amorphous Cu77Si23 oxide; ML-r2SCAN+rVV10 (remark: a learned potential made the glass); formation energy relative to the pure elements: -1.7 eV atom⁻¹
amorphous Sn0.46W0.25P0.2Zn0.09O2.26; ML-r2SCAN+rVV10 (remark: a learned potential made the glass); formation energy relative to the pure elements: -2.0 eV atom⁻¹
amorphous Al0.53P0.27La0.2O1.77; ML-r2SCAN+rVV10 (remark: a learned potential made the glass); formation energy relative to the pure elements: -3.2 eV atom⁻¹
amorphous Zr42Se34Zn17Al7 oxide; ML-r2SCAN+rVV10 (remark: a learned potential made the glass); formation energy relative to the pure elements: -2.5 eV atom⁻¹
amorphous Si96Mg4 oxide; ML-r2SCAN+rVV10 (remark: a learned potential made the glass); formation energy relative to the pure elements: -3.0 eV atom⁻¹
amorphous silicon hafnium oxynitride (Hf/(Si+Hf) = 0.34, N/(N+O) = 0.61); ML-r2SCAN+rVV10 (remark: a learned potential made the glass); formation energy relative to the pure elements: -2.0 eV atom⁻¹
amorphous Mg57Si39Nb4 oxide; ML-r2SCAN+rVV10 (remark: a learned potential made the glass); formation energy relative to the pure elements: -3.0 eV atom⁻¹
amorphous indium aluminum oxynitride (Al/(In+Al) = 0.04, N/(N+O) = 0.65); ML-r2SCAN+rVV10 (remark: a learned potential made the glass); formation energy relative to the pure elements: -0.8 eV atom⁻¹
amorphous calcium lanthanum magnesium oxynitride (La/(Ca+La+Mg) = 0.34, Mg/(Ca+La+Mg) = 0.28, N/(N+O) = 0.15); ML-r2SCAN+rVV10 (remark: a learned potential made the glass); formation energy relative to the pure elements: -2.8 eV atom⁻¹
amorphous Hf0.41Si0.06C0.36N0.17 (ρ = 2.803 g/cm³); ML-r2SCAN+rVV10 (remark: a learned potential made the glass); formation energy relative to the pure elements: -0.8 eV atom⁻¹
amorphous Fe0.7Ta0.03B0.27; ML-DFT-r2SCAN (remark: a learned potential made the glass); formation energy relative to the pure elements: 0.0 eV atom⁻¹
amorphous Si-H (8 at.% H, balance Si, ρ = 3.367 g/cm³); ML-r2SCAN+rVV10 (remark: a learned potential made the glass); formation energy relative to the pure elements: 0.3 eV atom⁻¹
amorphous Zr0.43Hf0.44Bi0.13O1.935; ML-r2SCAN+rVV10 (remark: a learned potential made the glass); formation energy relative to the pure elements: -3.4 eV atom⁻¹
amorphous aluminum barium hafnium lanthanum oxynitride (Ba/(Al+Ba+Hf+La) = 0.28, Hf/(Al+Ba+Hf+La) = 0.07, La/(Al+Ba+Hf+La) = 0.06, N/(N+O) = 0.12); ML-r2SCAN+rVV10 (remark: a learned potential made the glass); formation energy relative to the pure elements: -3.1 eV atom⁻¹
amorphous Fe0.55Co0.22P0.23; ML-DFT-r2SCAN (remark: a learned potential made the glass); formation energy relative to the pure elements: -0.1 eV atom⁻¹
amorphous Zr0.76Ti0.24O2; ML-r2SCAN+rVV10 (remark: a learned potential made the glass); formation energy relative to the pure elements: -3.6 eV atom⁻¹
amorphous Ti0.72Al0.15Zr0.13; ML-DFT-r2SCAN (remark: a learned potential made the glass); formation energy relative to the pure elements: 0.0 eV atom⁻¹
amorphous Fe0.76Ta0.13Co0.11; ML-DFT-r2SCAN (remark: a learned potential made the glass); formation energy relative to the pure elements: 0.1 eV atom⁻¹
amorphous B61Mo24Si7O8 at 2.273 g/cm³; ML-r2SCAN+rVV10 (remark: a learned potential made the glass); formation energy relative to the pure elements: -0.2 eV atom⁻¹
amorphous Ga0.15Ge0.43P0.13Te0.29; ML-r2SCAN+rVV10 (remark: a learned potential made the glass); formation energy relative to the pure elements: 0.0 eV atom⁻¹
amorphous Ta0.79Ge0.13Ba0.08O2.31; ML-r2SCAN+rVV10 (remark: a learned potential made the glass); formation energy relative to the pure elements: -2.9 eV atom⁻¹
amorphous La78Au22 oxide; ML-r2SCAN+rVV10 (remark: a learned potential made the glass); formation energy relative to the pure elements: -3.1 eV atom⁻¹
amorphous As0.28Te0.32Se0.09S0.31; ML-r2SCAN+rVV10 (remark: a learned potential made the glass); formation energy relative to the pure elements: 0.0 eV atom⁻¹
amorphous Ge0.54Zn0.46O1.54; ML-r2SCAN+rVV10 (remark: a learned potential made the glass); formation energy relative to the pure elements: -1.7 eV atom⁻¹